Surrogate-model predictions

Cu(111) (Fm-3m) on a TbMg(100) (Pm-3m) substrate was studied in ML-predicted r²SCAN+rVV10, where its work of separation equals 2.69 J/m².
P63/m Nb3Se4(10-10) on Ama2 Sr2SnS4(100) was studied in ML-predicted r²SCAN+rVV10 (remark: this method failed a lab check: work of separation), where its work of separation equals 1.28 J/m².
Within ML-predicted r²SCAN+rVV10, SiO2(10-10) (P3_221) on a BaMg2P2(0001) (P-3m1) substrate is found to have a work of separation of 1.98 J/m².
ZrNi3(0001) (P6_3/mmc) on a TaN(10-10) (P-62m) substrate was studied in ML-predicted r²SCAN+rVV10, where its work of separation equals 3.96 J/m².
Within ML-predicted r²SCAN+rVV10, RuAl(110) on MoO2(100) (tugarinovite structure) (remark: this method has passed no lab check, and failed one on pairs that react) is found to have a work of separation of 2.18 J/m².
Within ML-predicted r²SCAN+rVV10, V2AlC(0001) (P6_3/mmc) on an Ac(100) (Fm-3m) substrate is found to have a work of separation of 2.63 J/m².
Within ML-predicted r²SCAN+rVV10, Tl(0001) on top of Si-ended Mo3Si(110) (remark: this method has passed no lab check, and failed one on pairs that react) is found to have a work of separation of 1.32 J/m².
Ti3O(10-10) (P-31c) on a Ta2C(0001) (P-3m1) substrate was studied in ML-predicted r²SCAN+rVV10, where its work of separation equals 4.22 J/m².
Within ML-predicted r²SCAN+rVV10, HfN(100) (Fm-3m) on a Ba2ZnAs2(110) (Ibam) substrate (remark: this method failed a lab check: work of separation) is found to have a work of separation of 0.66 J/m².
Within ML-predicted r²SCAN+rVV10, Hf(0001) (P6_3/mmc) on a CrB4(100) (Pnnm) substrate is found to have a work of separation of 5.93 J/m².
CoPt(100) (P4/mmm) on a SrAg5(0001) (P6/mmm) substrate was studied in ML-predicted r²SCAN+rVV10, where its work of separation equals 2.73 J/m².
Fm-3m Cs2SnCl6(111) on P42/nmc ZrO2(101) was studied in ML-predicted r²SCAN+rVV10, where its work of separation equals 0.39 J/m².